{"compound": "As2 C1 Y6", "space_group": "P2₁/c, monoclinic", "method": "ML-r2SCAN", "direction-averaged coefficient of linear thermal expansion (CLTE) at 300 K [ppm/°C]": 9.8}
{"compound": "Ca2 Hf1 O4", "space_group": "Pbam, orthorhombic", "method": "ML-r2SCAN", "high-frequency dielectric constant ε∞ (r2SCAN)": 3.74}
{"compound": "Ca7 N9 Nb1 Si2", "space_group": "P2₁/m, monoclinic", "system": "neutral V_Si, in the silicon-rich limit", "method": "ML-r2SCAN", "E_form [eV]": 7.07}
{"compound": "Li1 O3 Ta1", "space_group": "R3c, rhombohedral", "system": "Os_Ta", "method": "an ML model of the study of a defect (r²SCAN, against HSE06's band edges)", "remark": "further charges may be stable", "defect formation enthalpy at mid-gap EF under the growth conditions most favourable to the defect [eV]": 0.71}
{"compound": "Ga₀.₇₅In₀.₂₅P/GaAs on a (001) InP substrate", "method": "ML-HSE06 + SOC", "remark": "this method failed a lab check", "VBM of In₀.₂₅Ga₀.₇₅P relative to GaAs [eV]": -0.30}
{"compound": "Br3 Ca3 Sb1", "space_group": "Pm3̄m, cubic", "system": "Te_Br", "method": "ML-r²SCAN+rVV10 with HSE06 band edges", "remark": "further charges may be stable", "(0/-) thermodynamic transition level above the valence band edge [eV]": 0.39}
{"compound": "InBr(010) [Cmcm]/MgTa₂O₆(100) [P4₂/mnm] heterojunction", "method": "ML-r²SCAN+rVV10 with HSE06 band edges", "VBM of InBr relative to MgTa₂O₆ [eV]": 4.04}
{"compound": "Rh(Y) alloy at 400 K", "method": "ML-r2SCAN", "ΔG_seg at grain boundaries [eV]": -1.24}